A fitted model's guesses for known or invented materials (not simulated directly).

amorphous Ti40Al30Ge18Y12 oxide
functional: an ML model of a learned potential
density: 4.0 g/cm³

orthorhombic Hf2Sc2GaO5 (space group Pmmm, No. 47)
functional: ML-r2SCAN+rVV10
bulk modulus: 157 GPa

tetragonal LiCuIn2S4 (space group I-4, No. 82)
functional: ML-r2SCAN, with HSE06's ε∞
static dielectric constant: 9

amorphous As6Se84Te10
functional: ML-r2SCAN with HSE06's shift
remark: a learned potential made the glass; this method failed a lab check
predicted Tauc gap: 1.2 eV

Ta2ZnS6 (space group C2/m)
functional: ML-PBEsol+SOC
resistivity at 300 K: 97 μΩ cm

film of Os(0001) on WSi2(110)
functional: ML-r2SCAN+rVV10
remark: this method failed a lab check
work of separation: 5.3 J/m²

orthorhombic CsMg(BF4)3 (space group P212121, No. 19)
functional: ML-DFT-r2SCAN
hole mass: 41 m_e

(011)-oriented orthorhombic ScTa3N4 surface (space group Pmma, No. 51)
functional: ML-DFT-r2SCAN
work function: 3.6 eV

zinc-blende AlSb(111)B with a cubic SrPd2(111) overlayer
functional: ML-r2SCAN+rVV10 with HSE06 band edges
remark: this method failed a lab check
electron barrier: 0.9 eV

rhombohedral MgCO3(10-14)/tetragonal Ga2Te5(121) junction
functional: ML-r2SCAN+rVV10 with HSE06 band edges
valence offset (film less substrate): -3.4 eV

orthorhombic AuAl5Si4 (space group Pmm2, No. 25)
functional: ML-DFT-r2SCAN
plasma frequency: 4.1 eV

monoclinic Mn2Sn2O5 (space group Pc, No. 7)
functional: ML-r2SCAN+U
remark: without LO-TO splitting
highest zone-center phonon: 621 cm-1

fluorite CaF2, Ca_{i} migration, ion charge: 2, path: the easiest
functional: ML-r2SCAN on a learned potential's paths
migration barrier: 2.0 eV

hexagonal Co2Ta9S6 (space group P-62m, No. 189)
functional: ML-DFT-r2SCAN
resistivity at 300 K: 178 μΩ cm

non-crystalline In–Sn–Te (36 at.% In, 6 at.% Sn and 58 at.% Te)
functional: ML-r2SCAN+rVV10
remark: a learned potential made the glass
density: 5.8 g/cm³

rhombohedral Ge4As2Te7(0001)/orthorhombic GeAsSe(001)
functional: ML-r2SCAN+rVV10
remark: this method failed a lab check
work of separation: 0.3 J/m²

non-crystalline Ga–Sb–Se (7 at.% Ga, 14 at.% Sb and 79 at.% Se)
functional: ML-r2SCAN+D3
remark: a learned potential made the glass
formation energy: -0.1 eV/atom

rhombohedral LiNb2AgO6 (space group R-3, No. 148)
functional: ML-r2SCANh
formation energy: -2.4 eV/atom

orthorhombic Bi2LuSbO8 (space group Cmmm, No. 65)
functional: ML-DFT-r2SCAN
predicted band gap: 0.0 eV

amorphous Se56Hf22Zn15Sn7 oxide
functional: ML-r2SCAN+rVV10
remark: a learned potential made the glass
density: 5.4 g/cm³

TiGe2/AlSb(001) interface
functional: ML-DFT-r2SCAN
interface energy: 1.1 J/m²

hexagonal Si2TeS3 (space group P63/m, No. 176), point defect V_{Si}⁰, Si-rich
functional: ML-r2SCAN+rVV10
formation energy: 3.1 eV

monoclinic C15H18NOP (space group P21, No. 4)
functional: ML-r2SCAN+rVV10
formation energy: -0.1 eV/atom

TiNiH3 (space group Cmcm)
functional: ML-DFT-r2SCAN
plasma frequency: 3.5 eV